Crystal & Space group & Theory & Electronic permittivity by r2SCAN \\
\hline
Ag$_2$CdIn$_2$S$_5$ & C222$_1$, orthorhombic & ML-r2SCAN & 6.43 \\